Estimated by a model fitted to DFT

dinickel silicide (100) [Pnma] with a nickel(100) [Fm-3m] overlayer by surrogate r2SCAN+rVV10 -> work of separation W_sep 4.32 J/m²
potassium iodide (100) [Fm-3m] with an YPt3(111) [Pm-3m] overlayer by surrogate r2SCAN+rVV10 (remark: this method failed a lab check: work of separation) -> work of separation W_sep 0.71 J/m²
Fm-3m NbN(100) on P42/mnm RuO2(110) by surrogate r2SCAN+rVV10 -> work of separation W_sep 3.38 J/m²
Nb2Se3(10-1) [P2_1/m] with a Co2FeAl(111) [Fm-3m] overlayer by surrogate r2SCAN+rVV10 -> work of separation W_sep 1.74 J/m²
ruthenium aluminide (100) [Pm-3m] with a V8N(100) [P4_2/mnm] overlayer by surrogate r2SCAN+rVV10 -> work of separation W_sep 7.07 J/m²
Ir2Si(001) [Pnma] with a radium(110) [Im-3m] overlayer by surrogate r2SCAN+rVV10 -> work of separation W_sep 2.59 J/m²
hafnium(10-10) [P6_3/mmc] with a thulium(10-11) [P6_3/mmc] overlayer by surrogate r2SCAN+rVV10 -> work of separation W_sep 2.95 J/m²
nickel disilicide (111) [Fm-3m] with a silver(111) [Fm-3m] overlayer by surrogate r2SCAN+rVV10 -> work of separation W_sep 1.99 J/m²
thorium monotelluride (110) [Pm-3m] with a dicobalt silicide (100) [Pnma] overlayer by surrogate r2SCAN+rVV10 -> work of separation W_sep 3.59 J/m²
hafnium(0001) bonded to hafnium disilicide (101) by surrogate r2SCAN+rVV10 (remark: this method has passed no lab check, and failed one on pairs that react) -> work of separation W_sep 3.84 J/m²
SrBi2O4(100) [C2/m] with a calcium pyroniobate (110) [Fd-3m] overlayer by surrogate r2SCAN+rVV10 -> work of separation W_sep 0.51 J/m²
sodium selenide (111) [Fm-3m] with a TiRu(111) [Pm-3m] overlayer by surrogate r2SCAN+rVV10 (remark: this method failed a lab check: work of separation) -> work of separation W_sep 0.93 J/m²
Y4C5(100) [Pbam] with an YGa2(11-20) [P6/mmm] overlayer by surrogate r2SCAN+rVV10 -> work of separation W_sep 1.54 J/m²
zinc fluoride (110) [P4_2/mnm] with a Ca3SiO(001) [Pnma] overlayer by surrogate r2SCAN+rVV10 -> work of separation W_sep 1.73 J/m²
PtCoO2(01-12) [R-3m] with a cobalt disilicide (110) [Fm-3m] overlayer by surrogate r2SCAN+rVV10 -> work of separation W_sep 2.79 J/m²
zinc selenide (100) [F-43m] with a PrMg(110) [Pm-3m] overlayer by surrogate r2SCAN+rVV10 (remark: this method failed a lab check: work of separation) -> work of separation W_sep 1.79 J/m²
cerium(001) bonded to yttrium orthoaluminate (010) by surrogate r2SCAN+rVV10 (remark: this method failed a lab check: a work of adhesion's change between two substrates) -> work of separation W_sep 2.91 J/m²
Co2Al9(001) [P2_1/c] with a dititanium carbide (100) [Fd-3m] overlayer by surrogate r2SCAN+rVV10 -> work of separation W_sep 3.7 J/m²
molybdenum diboride (10-14) [R-3m] with a hafnium ditelluride (0001) [P-3m1] overlayer by surrogate r2SCAN+rVV10 -> work of separation W_sep 0.75 J/m²
lithium cobalt oxide (10-14) [R-3m] with a niobium nitride (100) [Fm-3m] overlayer by surrogate r2SCAN+rVV10 (remark: this method failed a lab check: work of separation) -> work of separation W_sep 1.94 J/m²
lanthanum yttrium oxide (001) [Pnma] with an indium(110) [I4/mmm] overlayer by surrogate r2SCAN+rVV10 (remark: this method failed a lab check: work of separation) -> work of separation W_sep 0.84 J/m²
magnesium dititanate (110) [Cmcm] with an indium niobate (010) [P2/c] overlayer by surrogate r2SCAN+rVV10 -> work of separation W_sep 1.48 J/m²
ScRh3(100) [Pm-3m] with a MgAu(100) [Pm-3m] overlayer by surrogate r2SCAN+rVV10 -> work of separation W_sep 3.41 J/m²
Fm-3m AgCl(110) on I-42m Cu2ZnGeS4(001) by surrogate r2SCAN+rVV10 -> work of separation W_sep 0.67 J/m²